Estimates, from a fitted model

For each compound: ML-estimated incompressibility [GPa]; ML-estimated elastic modulus E [GPa]; ML-estimated melting temperature T_m [kelvin]; ML-estimated average atomic volume [Å³]; ML-estimated Debye temperature Θ_D [kelvins]
CeCoGe₅ = 100 134 1200 18.49 313
Cr₂CdS₆ = 70 82 1300 18.69 312
Na(RhSb3)4 [Im-3] = 90 109 1200 23.7 250
AlTi₃SC = 150 246 2200 13.95 608
B0.9O0.1 [Fd-3m] = 220 471 2400 7.24 1353
Nb0.9Ti0.1FeSb = 150 217 1800 17.30 382
Ho0.04Y0.96H2.9 = 80 125 1400 9.76 502
FeF = 90 87 1300 11.87 376
NaAg3(RhO3)2 = 110 76 1100 12.82 263
CoCu₂SbO₆ = 140 170 1400 10.64 443
BaCrGe4O10 [P4/ncc] = 90 88 1700 14.43 370
HfClO = 48 80 1500 17.72 242
EuGa₃Co = 71 105 1200 18.35 257
SnTe₀.₀₁O₁.₉₉ = 210 259 2100 11.93 550
FSbSrZn = 52 47.7 1300 22.0 230
InPdZr = 130 152 1600 19.17 281
Mn₇NiO₁₂ = 160 157 1700 10.33 514
Zn2W3O8 = 180 202 1600 11.05 415
Mo₃Sb₅.₅O₁.₅ = 130 143 1500 20.0 278
LiSmS₂ = 49 73 1700 21.3 309
Sr2FeSi2O7 = 100 106 1800 14.04 457
Cu₂SiO₄ = 100 143 1500 10.56 479
Cs₂P₃O₈ = 24 34.2 900 18.09 257
BaMgSn = 31 52 1300 32.6 219